Estimated by a model fitted to DFT

Formula	Theory	Remark	Work of separation [J/m²]
film of NdSe(100) on RbSmO2(10-11)	ML-estimated r2SCAN+rVV10	this method failed a lab check: work of separation	0.68
P-6m2 MoP(10-10) on Pnma Ca3SiO(001)	ML-estimated r2SCAN+rVV10	this method failed a lab check: work of separation	1.75
film of Fe2B(101) on NiTe2(0001)	ML-estimated r2SCAN+rVV10	-	1.84
BaO(001) with a Bi(0001) overlayer	ML-estimated r2SCAN+rVV10	this method failed a lab check: a work of adhesion's change between two substrates	0.39
film of YIr2(110) on NdRhO3(100)	ML-estimated r2SCAN+rVV10	this method failed a lab check: work of separation	3.84
Sr(111) on TaB(101) (CrB structure)	ML-estimated r2SCAN+rVV10	this method has passed no lab check, and failed one on pairs that react	1.92
film of Rh2P(111) on KAuO2(001)	ML-estimated r2SCAN+rVV10	this method failed a lab check: work of separation	0.43
Immm Nb3B4(001) on Fm-3m SrS(100)	ML-estimated r2SCAN+rVV10	this method failed a lab check: work of separation	0.98
film of Cr(111) on AuSn(0001)	ML-estimated r2SCAN+rVV10	-	3.92
Fm-3m Pt(100) on Fd-3m MgAl2O4(110)	ML-estimated r2SCAN+rVV10	this method failed a lab check: work of separation	1.4
film of Ti3InN(100) on NiSi2(110)	ML-estimated r2SCAN+rVV10	-	3
film of ZrIr3(110) on VFeSb(110)	ML-estimated r2SCAN+rVV10	this method failed a lab check: work of separation	4.74